Rough figures, taken from calculations and perturbed at random

Q: What does approximate HSE06 give for Nb on Hf's site next to Si on Hf's site in monoclinic HfO2 (space group P21/c)?
A: The pair binding energy at total charge +2 is 0.29 eV.